Estimated by a model fitted to DFT

compound; functional; remark; work of separation W_sep [J m⁻²]
monoclinic ZrSe3(001) with a fluorite-type PrH2(110) overlayer; estimated r2SCAN+rVV10; this method failed a lab check: work of separation; 1.4
monoclinic LaNbO4(110) with a cubic C(100) overlayer; estimated r2SCAN+rVV10; -; 0.98
B2 ErMg(100) with a rhombohedral Bi(01-12) overlayer; estimated r2SCAN+rVV10; -; 2.08
P-6m2 ZrTe(10-10) on Pnma SrRuO3(010); estimated r2SCAN+rVV10; -; 1.32
orthorhombic KNbO3(100) with a cubic CrN(100) overlayer; estimated r2SCAN+rVV10; -; 0.68
P63/mmc Ru(0001) on R3m MoS2(0001); estimated r2SCAN+rVV10; this method failed a lab check: work of separation; 1.71
antifluorite Na2O(111) with a cubic LaPb3(100) overlayer; estimated r2SCAN+rVV10; this method failed a lab check: work of separation; 0.72
Zn(0001)/TaC(001); estimated r2SCAN+rVV10; this method has passed no lab check, and failed one on pairs that react; 1.44
tetragonal InBi(102) with a monoclinic MoO2(10-1) overlayer; estimated r2SCAN+rVV10; -; 0.6
P42/nmc ZrO2(001) on Pnma SrSnO3(010); estimated r2SCAN+rVV10; -; 1.69
cubic LaRh2(111) with a tetragonal TiSb2(112) overlayer; estimated r2SCAN+rVV10; -; 2.97
pyrochlore Ca2Ta2O7(100) with an anti-Ruddlesden–Popper Ca4Bi2O(001) overlayer; estimated r2SCAN+rVV10; -; 0.98
tetragonal TiAlN2(001) [rock salt (100)] with a hexagonal VB2(10-12) overlayer; estimated r2SCAN+rVV10; -; 4.18
Fd-3m YIr2(100) on P42/n Zr3Si(110); estimated r2SCAN+rVV10; -; 4.23
α-Ti3SiC2(0001) with a cubic Nb3Sn(110) overlayer; estimated r2SCAN+rVV10; -; 5.09
hexagonal Nb5N6(10-10) with a tetragonal Fe2B(001) overlayer; estimated r2SCAN+rVV10; -; 4.48
P-AuBr(001) with a rhombohedral RbHoS2(0001) overlayer; estimated r2SCAN+rVV10; -; 0.25
Fm-3m Cs2TeCl6(110) on Pm-3m ScF3(110); estimated r2SCAN+rVV10; -; 0.3
rhombohedral RbHoSe2(10-14) with a rhombohedral RbLuS2(10-11) overlayer; estimated r2SCAN+rVV10; -; 0.37
tetragonal CdSnAs2(110) with a cubic BaSnO3(110) overlayer; estimated r2SCAN+rVV10; -; 1.28
hexagonal LaGa2(0001) with a hexagonal V2AlC(0001) overlayer; estimated r2SCAN+rVV10; -; 3.95
Pb(111) on Hf-ended SrHfO3(010) (orthorhombic perovskite structure); estimated r2SCAN+rVV10; this method failed a lab check: a work of adhesion's change between two substrates; 0.62
cubic LaSn3(100) with a cubic NbO(100) overlayer; estimated r2SCAN+rVV10; -; 2.69
cubic GaN(110) with a 1T'-MoTe2(001) overlayer; estimated r2SCAN+rVV10; this method failed a lab check: work of separation; 0.45
hexagonal BN(0001) with a CrB-type TaB(001) overlayer; estimated r2SCAN+rVV10; this method failed a lab check: work of separation; 0.76
Im-3m W(110) on Fmmm Rb2P3(001); estimated r2SCAN+rVV10; this method failed a lab check: work of separation; 0.48
Pm-3m ScAl3(111) on Fd-3m ZnGa2O4(111); estimated r2SCAN+rVV10; this method failed a lab check: work of separation; 2.82
rhombohedral Ge4As2Te7(0001) with a C15 YRh2(111) overlayer; estimated r2SCAN+rVV10; this method failed a lab check: work of separation; 2.06
R-3c Ni3C(11-23) on C2/c LuNbO4(010); estimated r2SCAN+rVV10; this method failed a lab check: work of separation; 1.04
tetragonal CdZnTe2(001) [zincblende (100)] with an orthorhombic ScGe2(010) overlayer; estimated r2SCAN+rVV10; this method failed a lab check: work of separation; 1.08
trigonal SrMg2Bi2(0001) with a tetragonal Fe2B(101) overlayer; estimated r2SCAN+rVV10; this method failed a lab check: work of separation; 1.54
MAX-phase Ti2GaN(0001) with a hexagonal Hf5Si3(0001) overlayer; estimated r2SCAN+rVV10; -; 4.44